Estimated by a model fitted to DFT

compound, theory, remark, W_sep [J m-2]
Fm-3m LaSe(100) on P63/mmc Ru(0001), surrogate r2SCAN+rVV10, -, 2.3
P42/mnm MgF2(100) on F-43m TiPtSn(110), surrogate r2SCAN+rVV10, -, 0.8
P63/mmc Ru(10-11) on Pm-3m ZrIr3(111), surrogate r2SCAN+rVV10, -, 5.7
TaO₂(110)/InGaN₂(010) [wurtzite (10-10)], surrogate r2SCAN+rVV10, this method failed a lab check: work of separation, 2.1
P6/mmm LaZn5(11-21) on Pnnm OsSb2(010), surrogate r2SCAN+rVV10, this method failed a lab check: work of separation, 1.8
Mo₂N(001)/Sm(0001), surrogate r2SCAN+rVV10, -, 3.3
Zr₅Al₃C(0001)/Th₂N₂Te(101), surrogate r2SCAN+rVV10, this method failed a lab check: work of separation, 1.9
Sr₃GeO(010)/BeO(112̄0), surrogate r2SCAN+rVV10, -, 1.1
TiSb₂(112)/BaGeO₃(001), surrogate r2SCAN+rVV10, this method failed a lab check: work of separation, 1.3
Pm-3m TmAu(111) on P63/mmc BaAgSb(0001), surrogate r2SCAN+rVV10, this method failed a lab check: work of separation, 1.2
TmAu(110)/rhombohedral InSe(0001), surrogate r2SCAN+rVV10, this method failed a lab check: work of separation, 1.1
P42/mnm SnO2(100) on I-43d Th3Sb4(110), surrogate r2SCAN+rVV10, -, 2.9
Cd(101̄1)/LaSeF(101̄0), surrogate r2SCAN+rVV10, this method failed a lab check: work of separation, 0.4
Co₂Al₉(001)/CuAlS₂(110), surrogate r2SCAN+rVV10, this method failed a lab check: work of separation, 1.2
NbGe₂(101̄1)/MnTiO₃(011̄2), surrogate r2SCAN+rVV10, this method failed a lab check: work of separation, 1.4
PrMg(111)/Pd(111), surrogate r2SCAN+rVV10, -, 3.9
R-3m SrSn2As2(0001) on Fd-3m LaRu2(100), surrogate r2SCAN+rVV10, -, 1.9
ZnGeP₂(101)/TlI(010), surrogate r2SCAN+rVV10, -, 0.3
P-3m1 Li2CeN2(0001) on P63mc ZnO(10-10), surrogate r2SCAN+rVV10, -, 1.3
Fd-3m PrPt2(111) on F-43m GaAs(110), surrogate r2SCAN+rVV10, this method failed a lab check: work of separation, 2
Y(0001)/B-terminated ScB₂(0001) interface, surrogate r2SCAN+rVV10, "this method has passed no lab check, and failed one on pairs that react", 5.3
In(001)/Mo(111), surrogate r2SCAN+rVV10, -, 2.9
hexagonal NbN(101̄0)/V₃Sb(110), surrogate r2SCAN+rVV10, -, 4.1
RuAl(100)/Mo₃B₂(110), surrogate r2SCAN+rVV10, -, 7
CoGa(111)/Ni₃Sn₄(001), surrogate r2SCAN+rVV10, -, 2.9
Ni₂Si(001)/hexagonal Co(0001), surrogate r2SCAN+rVV10, -, 4
R-3 MgPSe3(0001) on P-3m1 Hf2N2S(0001), surrogate r2SCAN+rVV10, -, 0.5
Ni(001)/Ti₂N(110) interface, surrogate r2SCAN+rVV10, "this method has passed no lab check, and failed one on pairs that react", 4.2
LaRh(111)/SrO(100), surrogate r2SCAN+rVV10, this method failed a lab check: work of separation, 1
PbF₂(110)/cubic C(111), surrogate r2SCAN+rVV10, -, 0.5
LaVO₄(010)/TlInTe₂(110), surrogate r2SCAN+rVV10, -, 0.7
ScBO₃(101̄4)/CaMgC₂O₆(101̄4), surrogate r2SCAN+rVV10, -, 1.8